Q: What does ML-DFT (r2SCAN) give for a (010) slab of CuGe2Bi3 (Cc, no. 9)?
A: The surface energy is 0.40 J/m².

Task: estimate the ML-DFT (r2SCAN) result for the (110) surface of YGa3 (Pm-3m).
Answer: surface energy 1.01 J/m²

Q: What does ML-DFT (r2SCAN) give for a (100) slab of In3RuY4 (P4/mmm, no. 123)?
A: The surface energy is 1.27 J/m².

Q: What does ML-DFT (r2SCAN) give for the (001) surface of Sr2CrAg6S2F9 (P4/nmm)?
A: The surface energy is 0.50 J/m².

Task: estimate the ML-DFT (r2SCAN) result for the (120) surface of Sr3Bi2Ba (Pbam).
Answer: surface energy 0.49 J/m²

Task: estimate the ML-DFT (r2SCAN) result for a (31-2) slab of CeTl3F7 (Cm, no. 8).
Answer: surface energy 0.23 J/m²

Task: estimate the ML-DFT (r2SCAN) result for a (001) slab of VHf9Ge4 (I4/mcm, no. 140).
Answer: surface energy 1.97 J/m²

Q: What does ML-r2SCAN+rVV10 give for a (100) slab of La5SiBi2 (Pnma, no. 62)?
A: The surface energy is 0.92 J/m².

Task: estimate the ML-DFT (r2SCAN) result for a (010) slab of PaYCeO6 (Cmmm, no. 65).
Answer: surface energy 0.94 J/m²

Task: estimate the ML-DFT (r2SCAN) result for the (10-12) surface of V2Cd2C (P-3m1).
Answer: surface energy 1.55 J/m²

Q: What does ML-DFT (r2SCAN) give for a (01-12) slab of RhZrAs (R-3m, no. 166)?
A: The surface energy is 1.65 J/m².

Task: estimate the ML-DFT (r2SCAN) result for the (212) surface of ScPdSn2 (P4/mmm).
Answer: surface energy 0.81 J/m²

Q: What does ML-DFT (r2SCAN) give for the (110) surface of KBa2SrPOTe (Imm2)?
A: The surface energy is 0.45 J/m².

Q: What does ML-r2SCAN+rVV10 give for the (01-18) surface of SrNi4O8 (R-3m)?
A: The surface energy is 0.97 J/m².

Task: estimate the ML-r2SCAN+U+rVV10 result for the (10-12) surface of NaScVCl6 (P-31c).
Answer: surface energy 0.33 J/m²

Q: What does ML-DFT (r2SCAN) give for a (001) slab of ZnCuHf (Cmcm, no. 63)?
A: The surface energy is 1.90 J/m².

Q: What does ML-DFT (r2SCAN) give for the (100) surface of Y4Rh3Au (P4/mmm)?
A: The surface energy is 1.50 J/m².

Q: What does ML-r2SCAN+rVV10 give for a (01-1) slab of Ga2TlFrGeTe4S4 (P-1, no. 2)?
A: The surface energy is 0.21 J/m².

Q: What does ML-DFT (r2SCAN) give for the (10-12) surface of La2ScN3 (P-3m1)?
A: The surface energy is 0.63 J/m².

Task: estimate the ML-DFT (r2SCAN) result for a (100) slab of Sc4GeS2 (Cmcm, no. 63).
Answer: surface energy 1.33 J/m²

Task: estimate the ML-DFT (r2SCAN) result for a (110) slab of Sn3AgMn3Y2Se3 (F-43m, no. 216).
Answer: surface energy 0.62 J/m²

Q: What does ML-DFT (r2SCAN) give for a (100) slab of ZnCo4Mg (F-43m, no. 216)?
A: The surface energy is 1.87 J/m².

Q: What does ML-DFT (r2SCAN) give for a (011) slab of GaZnCuS3 (C2221, no. 20)?
A: The surface energy is 0.57 J/m².

Task: estimate the ML-r2SCAN+rVV10 result for a (100) slab of SnHgAg2Te2Se2 (C2, no. 5).
Answer: surface energy 0.30 J/m²